Estimated by a model fitted to DFT

monoclinic Ga2O3, Ga_i interstitial beside a Ge atom occupying a Ga site by surrogate HSE06 (remark: shallow levels aren't counted) → transition level above valence band (+4/+2) 3.11 eV
zinc-blende CdTe, F in place of one Te atom paired with Nb in place of one Cd atom by ML-predicted HSE06 → pair binding energy at total charge +2 -0.01 eV
HfZrO4 [Pc], B_Hf-N_O pair, an ordered alloy by surrogate HSE06 (remark: shallow levels aren't counted) → +3/+2 level relative to the VBM 2 eV
cubic BN, nearest-neighbour configuration of Mg on the B sublattice and Hf at a site normally held by B by ML-predicted HSE06 → pair binding energy (Hf_B(+1) + Mg_B(-1) → Hf_B–Mg_B(0)) 0.89 eV
monoclinic ZrO2 [P21/c], C on the Zr site next to C on the Zr site by ML-predicted HSE06 → binding energy of the complex formed via C_Zr(-2) + C_Zr(-2) → C_Zr–C_Zr(-4) 2.04 eV
4H-SiC, substitutional Sn on the C site and C at a site normally held by Si side by side by surrogate HSE06 → binding energy (positive if they attract) (between neutral defects) 1.87 eV
monoclinic HfO2 [P21/c], extra Mn atom between lattice sites and W substituting for Hf side by side by surrogate HSE06 → association energy for W_Hf(+1) + Mn_i(0) → W_Hf–Mn_i(+1) 0.78 eV
zinc-blende InP, Re on In's site next to interstitial K by ML-predicted HSE06 → binding energy of the +2 complex -0.18 eV